Machine-learning estimates, not calculations

formula	space group	system	theory	remark	result
O$_4$SiZr	I4$_1$/amd, No. 141	substitutional boron on the silicon site paired with substitutional phosphorus on the silicon site	estimated DFT-HSE06	-	E$_{bind}$ (positive means attraction) for ($\mathrm{B_{Si}}$–$\mathrm{P_{Si}}$) (q = +1) from $\mathrm{B_{Si}}$ (q = 0) + $\mathrm{P_{Si}}$ (q = +1) 0.1 eV
hafnon (HfO$_4$Si)	-	substitutional germanium on the silicon site paired with substitutional yttrium on the hafnium site	ML-DFT-HSE06	shallow levels aren't counted	E(−1/0) - E$_{VBM}$ 0.56 eV
α-quartz O$_2$Si	P3$_2$21, No. 154	sulfur hopping between interstitial positions, +2 charge state	estimated DFT-r2SCAN	-	migration barrier 0.96 eV
HfO$_2$	Pca2$_1$, No. 29	substitutional scandium on the hafnium site paired with substitutional silicon on the oxygen site	ML-predicted DFT-HSE06	-	E$_{bind}$ (positive means attraction) for neutral defects 2.78 eV
rhombohedral LaAlO3	R-3c	vacancy of La next to interstitial O	ML-DFT-HSE06	shallow levels aren't counted	E(+1/+2) - E$_{VBM}$ 0.29 eV
diamond cubic Si	-	substitutional platinum impurity paired with an interstitial iron atom	surrogate DFT-HSE06	-	E$_{bind}$ (positive means attraction) for neutral defects 0.99 eV
4H-CSi	P6$_3$mc, No. 186	substitutional arsenic on the silicon site paired with substitutional zinc on the silicon site	estimated DFT-HSE06	shallow levels aren't counted	E(0/+1) - E$_{VBM}$ 0.04 eV
h-BN	P63/mmc	Lu on B's site next to Zr on B's site	ML-estimated DFT-HSE06	shallow levels aren't counted	E(−1/0) - E$_{VBM}$ 4.29 eV
zincblende AlAs	F$\bar{4}$3m, No. 216	migration of the $\mathrm{C_{As}}$–$\mathrm{V_{As}}$ pair, +2 charge state	ML-estimated DFT-r2SCAN	-	migration barrier 2.34 eV
fluorite CaF$_2$	-	substitutional chlorine on the fluorine site paired with a calcium vacancy	surrogate DFT-HSE06	-	E$_{bind}$ (positive means attraction) for ($\mathrm{Cl_{F}}$–$\mathrm{V_{Ca}}$) (q = +1) from $\mathrm{Cl_{F}}$ (q = +1) + $\mathrm{V_{Ca}}$ (q = 0) 3.69 eV
A-type La$_2$O$_3$	-	substitutional carbon on the lanthanum site paired with substitutional strontium on the lanthanum site	estimated DFT-HSE06	-	E$_{bind}$ (positive means attraction) for ($\mathrm{C_{La}}$–$\mathrm{Sr_{La}}$) (q = -6) from $\mathrm{C_{La}}$ (q = -5) + $\mathrm{Sr_{La}}$ (q = -1) -0.35 eV
rutile O$_2$Sn	-	substitutional boron on the tin site paired with an oxygen vacancy	ML-estimated DFT-HSE06	-	E$_{bind}$ (positive means attraction) for p-type limit, E$_F$ = E$_v$ 1.05 eV
zincblende AsB	F$\bar{4}$3m, No. 216	calcium hopping between interstitial positions, +2 charge state	ML-DFT-r2SCAN	-	migration barrier 1.87 eV
cubic O$_3$Sc$_2$	Ia$\bar{3}$, No. 206	substitutional magnesium on the scandium site paired with a scandium vacancy	surrogate DFT-HSE06	-	E$_{bind}$ (positive means attraction) for ($\mathrm{Mg_{Sc}}$–$\mathrm{V_{Sc}}$) (q = -4) from $\mathrm{Mg_{Sc}}$ (q = -1) + $\mathrm{V_{Sc}}$ (q = -3) -0.64 eV
sinoite (N$_2$OSi$_2$)	-	substitutional fluorine on the oxygen site paired with substitutional sulfur on the nitrogen site	ML-predicted DFT-HSE06	-	E$_{bind}$ (positive means attraction) for ($\mathrm{F_{O}}$–$\mathrm{S_{N}}$) (q = +2) from $\mathrm{F_{O}}$ (q = +1) + $\mathrm{S_{N}}$ (q = +1) -0.48 eV
wurtzite AlN	-	substitutional arsenic on the nitrogen site paired with an interstitial hydrogen atom	ML-DFT-HSE06	-	E$_{bind}$ (positive means attraction) for ($\mathrm{As_{N}}$–$\mathrm{H_{i}}$) (q = -1) from $\mathrm{As_{N}}$ (q = 0) + $\mathrm{H_{i}}$ (q = -1) 0.28 eV
cubic diamond (C)	-	substitutional nitrogen impurity paired with an interstitial nickel atom	surrogate DFT-HSE06	shallow levels aren't counted	E(0/+1) - E$_{VBM}$ 2.24 eV
cubic SeZn	-	substitutional chlorine on the selenium site paired with substitutional iodine on the selenium site	ML-DFT-HSE06	-	E$_{bind}$ (positive means attraction) for E$_F$ = E$_v$ + E$_g$/2 -0.27 eV
α-Al2O3	R-3c	Hf on Al's site next to interstitial C	ML-estimated DFT-HSE06	shallow levels aren't counted	E(+2/+3) - E$_{VBM}$ 1.95 eV
2H-MoS2	P63/mmc	Ti on Mo's site next to Zn on Mo's site	ML-estimated DFT-HSE06	-	E$_{bind}$ (positive means attraction) for neutral defects 0.49 eV
zincblende GeSi	-	substitutional vanadium on the germanium site paired with a germanium vacancy, an ordered alloy	estimated DFT-HSE06	-	E$_{bind}$ (positive means attraction) for ($\mathrm{vanadium_{Ge}}$–$\mathrm{V_{Ge}}$) (q = 0) from $\mathrm{vanadium_{Ge}}$ (q = +1) + $\mathrm{V_{Ge}}$ (q = -1) 0.73 eV
beta-N$_4$Si$_3$	P6$_3$/m, No. 176	substitutional germanium on the silicon site paired with substitutional tellurium on the nitrogen site	estimated DFT-HSE06	shallow levels aren't counted	E(−1/+1) - E$_{VBM}$ 3.64 eV
zinc-blende GaP	F-43m	interstitial Mn next to interstitial Na	ML-estimated DFT-HSE06	-	E$_{bind}$ (positive means attraction) for ($\mathrm{Mn_{i}}$–$\mathrm{Na_{i}}$) (q = +3) from $\mathrm{Mn_{i}}$ (q = +2) + $\mathrm{Na_{i}}$ (q = +1) -0.57 eV
wurtzite OZn	P6$_3$mc, No. 186	substitutional silicon on the oxygen site paired with substitutional yttrium on the zinc site	surrogate DFT-HSE06	-	E$_{bind}$ (positive means attraction) for p-type limit, E$_F$ = E$_v$ -1.21 eV